Surrogate-model predictions

{"compound": "BaCu2Se2(100)/Ca3WO6(010) interface", "method": "ML-predicted r2SCAN+rVV10", "interface separation energy [J m⁻²]": 1.23}
{"compound": "RuO2(101)/NiAl(111) interface", "method": "ML-predicted r2SCAN+rVV10", "interface separation energy [J m⁻²]": 3.36}
{"compound": "Zr3Te(110)/FeAs2(010) interface", "method": "ML-predicted r2SCAN+rVV10", "remark": "this method failed a lab check: work of separation", "interface separation energy [J m⁻²]": 3.23}
{"compound": "Pm-3m ScPt(110) on Cmcm ZrSi2(001)", "method": "ML-predicted r2SCAN+rVV10", "interface separation energy [J m⁻²]": 2.49}